A fitted model's guesses (not first-principles results)

ML-r²SCAN run on Al3Zn15Cd5Ni24Pt [Immm] finished: shear modulus G = 60 GPa
ML-r²SCAN+rVV10 run on Ba3RhAs4 [Immm] finished: shear modulus G = 23 GPa
ML-r²SCAN+rVV10 run on AuAl2 (111)/1L-SnSe junction finished: unrelaxed W_sep = 1.2 J m⁻²
ML-r²SCAN run on ScCu2Ga contact to Si (110) finished: specific interface energy γ_i = 0.4 J m⁻²
ML-r²SCAN+rVV10 run on a-Ta2O5-B2O3-Y2O3 (molar ratio 35:33:32) (remark: a learned potential made the glass) finished: gravimetric density = 5.7 g/cm3
ML-r²SCAN+U run on DyFeO3 [Pna21], (110) surface (remark: 4f levels left out) finished: ionization potential (IP) = 5.2 eV
an ML model of the study of a defect (r²SCAN+rVV10, against HSE06's band edges) run on CaLa2Te4 (calcium lanthanum telluride) [I-42d], Si_{Te} (remark: further charges may be stable) finished: defect formation energy at mid-gap under the most favorable growth conditions = 2.1 eV
ML-HSE06 run on Tl2NpTe3 (thallium neptunium telluride) [C2/m] finished: estimated bandgap = 0.8 eV
ML-r²SCAN+U on a learned potential's paths run on Ce5W2O12 [C2], Ce migration by the vacancy mechanism, charge: 3, path: the easiest finished: barrier height for migration = 2.5 eV
ML-r²SCAN run on Ta2P (tantalum phosphide) [I4/mcm], (110) slab finished: work function Φ = 3.9 eV
ML-r²SCAN run on Cu [Fm-3m], dilute Al solute finished: ΔH_sol (elemental solute reference) = -0.8 eV
ML-r²SCAN+rVV10 run on Pm (0001) [P63/mmc]/TlBr (110) [Pm-3m] (remark: this method failed a lab check) finished: W_sep = 1.5 J m⁻²